Machine-learning estimates for known or invented materials (not first-principles results).

ML-r2SCAN run on Tc3Ni on amorphous HfO2 (remark: a learned potential made the glass) finished: work of separation with slabs frozen at the interface geometry = 2.39 J/m^2
ML-r2SCAN run on La4B2N5 [C2/m], neutral La vacancy (VLa), La-rich limit finished: defect formation energy = 4.13 eV
ML-r2SCAN+rVV10 with HSE06 band edges run on orthorhombic Sr2Nb2O7(010)/cubic PbSe(110) finished: valence band step from PbSe to Sr2Nb2O7 = -3.25 eV
ML-r2SCAN with HSE06 band edges run on RhGeTe [Pbca], H interstitial (H(i)) (remark: further charges may be stable) finished: transition level ε(+/0) measured from the VBM = 0.63 eV
ML-HSE06 run on Y2Ti2SiS9 [C2/m], Si vacancy (remark: further charges may be stable) finished: transition level ε(0/-) measured from the VBM = 1.15 eV
ML-r2SCAN run on bcc tantalum, isolated Ga impurity finished: enthalpy of solution from the pure element = -0.40 eV
ML-r2SCAN run on NiAg4Mg3 [I4/mmm] finished: Drude plasma energy ħΩ_p = 6.33 eV
ML-r2SCAN run on SrCoPdAs2 [C2/m] finished: predicted energy gap = 0.00 eV
ML-RPBE run on Ag4Cu4InMg4 [Pmc2_1], (140) surface finished: OH adsorption energy (RPBE) = -0.90 eV
ML-r2SCAN+D3 run on amorphous S0.66Ge0.22Si0.12 (remark: a learned potential made the glass) finished: energy of formation = -0.39 eV/atom
ML-r2SCAN+rVV10 with HSE06 band edges run on orthorhombic OsP2(101)/orthorhombic BiTaO4(010) finished: valence band step from BiTaO4 to OsP2 = 2.11 eV
ML-r2SCAN+U+rVV10 run on CoSrCl4 [I4_1/amd] finished: formation energy from the elements = -1.92 eV/atom